Ba4Mg in C2/m, (10-1) surface by an ML model of the study of adsorption in HSE06+D4 (starting from r2SCAN's structures) → adsorption energy of H by HSE06+D4 -0.74 eV
La2PHCl2 in Ibam, H(Cl) by an ML model of the study of a defect (r2SCAN, against HSE06's band edges) (remark: further charges may be stable) → defect's formation energy in mid-gap, under the growth that favours it 0.94 eV
Nd3NiAlS7 in P63 by ML-r2SCAN (remark: without LO-TO splitting) → highest zone-center phonon 478 cm⁻¹
GaPSe2S2 in P21/c by ML-r2SCAN → mean lattice thermal conductivity with one isotope of each element at 300 K by the Boltzmann equation in r2SCAN 2.07 W/(m K)
Ba3Ca2AlGa13O26 in C2/m, (010)-oriented surface by ML-r2SCAN+U → surface energy 1.37 J/m²
fcc platinum, dilute Tc dopant by ML-r2SCAN → heat of solution from its element -0.96 eV
Ba2CO4 in Pnma, (001)-oriented surface, from the bulk band edges by ML-r2SCAN → ionization energy 4.23 eV
AlC in C2/m, V(C)⁰, C-rich by ML-r2SCAN → formation energy 1.15 eV
Ag3GeF7 in Cm by ML-r2SCAN → electronic permittivity 2.90
KTa0.5Nb0.5O3/PbTiO3 on BiAlO3(001) by an ML model of a dielectric-dependent hybrid + spin-orbit coupling (remark: this method failed a lab check) → hole barrier from the first layer into the second -1.37 eV
In0.75Al0.25As0.1875P0.8125/Hg0.6875Zn0.3125S0.375Te0.625 heterostructure, pseudomorphic on ZnTe(001) by ML-HSE06 + spin-orbit coupling (remark: this method failed a lab check) → electron barrier from the first layer into the second -0.66 eV
Sr4AlRuO8 in Cmmm by ML-r2SCAN → estimated band gap 1.28 eV
W5Pb3 in I4/mcm by ML-r2SCAN, from the Fermi surface → mean plasma frequency 3.32 eV
Ta(110)/LaGaO3(010) interface by ML-r2SCAN+rVV10 (remark: this method failed a lab check) → work of separation 3.37 J/m²
ZnSc3InGa4TiO15 in C2 by ML-r2SCAN → electronic permittivity 4.19
Mg3ZnSe4 in P-43m, Al on Mg's site by ML-HSE06 (remark: further charges may be stable) → transition level above valence band (+1/0) 3.24 eV